Machine-learning estimates, not calculations

Task: estimate the ML-DFT-r2SCAN result for diffusion of interstitial Cr in ordered ferroelectric ZrHfO$_{4}$ (+4 charge state).
Answer: migration barrier 2.13 eV

Q: What does ML-estimated DFT-r2SCAN give for diffusion of interstitial Pd in polar orthorhombic HfO$_{2}$ (neutral)?
A: The migration barrier is 1.22 eV.

Q: What does ML-estimated DFT-r2SCAN give for N migration by the interstitial mechanism in SiC (F-43m) (3C, charge +3)?
A: The migration barrier is 2.4 eV.

Q: What does ML-DFT-r2SCAN give for vanadium migration by the interstitial mechanism in LaAlO3 (R-3c) (rhombohedral, charge +1)?
A: The migration barrier is 1.76 eV.

Task: estimate the ML-predicted DFT-r2SCAN result for diffusion of interstitial Ru in hexagonal BN (neutral).
Answer: migration barrier 0.29 eV

Task: estimate the ML-predicted DFT-HSE06 result for diffusion of the As$_{\mathrm{Ti}}$-V$_{\mathrm{Ti}}$ complex in rutile TiO$_{2}$ (-3 charge state).
Answer: migration barrier 1.86 eV

Q: What does surrogate DFT-r2SCAN give for Se migration by the interstitial mechanism in HfSiO4 (I41/amd) (zircon-type, charge +4)?
A: The migration barrier is 1.92 eV.

Task: estimate the ML-DFT-r2SCAN result for diffusion of interstitial Zr in orthorhombic YF$_{3}$ (+2 charge state).
Answer: migration barrier 1.68 eV

Task: estimate the surrogate DFT-r2SCAN result for diffusion of interstitial Zr in zinc-blende ZnS (neutral).
Answer: migration barrier 1.29 eV

Q: What does estimated DFT-r2SCAN give for diffusion of the I$_{\mathrm{W}}$-V$_{\mathrm{W}}$ complex in W?
A: The migration barrier is 2.07 eV.

Task: estimate the surrogate DFT-r2SCAN result for diffusion of the Nb$_{\mathrm{Ga}}$-V$_{\mathrm{Ga}}$ complex in GaSb (-2 charge state).
Answer: migration barrier 1.82 eV

Task: estimate the estimated DFT-r2SCAN result for Ge migration by the interstitial mechanism in WS2 (P63/mmc) (bulk 2H, charge +2).
Answer: migration barrier 1.3 eV

Task: estimate the ML-estimated DFT-HSE06 result for diffusion of interstitial Fe in α-quartz SiO$_{2}$ (neutral).
Answer: migration barrier 0.25 eV

Task: estimate the ML-estimated DFT-HSE06 result for diffusion of interstitial Ga in bulk 2H-WSe$_{2}$ (+1 charge state).
Answer: migration barrier 1.29 eV

Q: What does ML-predicted DFT-HSE06 give for diffusion of the Sr$_{\mathrm{Al}}$-V$_{\mathrm{Al}}$ complex in AlN (-4 charge state)?
A: The migration barrier is 2.88 eV.

Q: What does ML-DFT-r2SCAN give for Sn migration by the interstitial mechanism in LiTaO3 (R3c) (rhombohedral, charge +2)?
A: The migration barrier is 1.8 eV.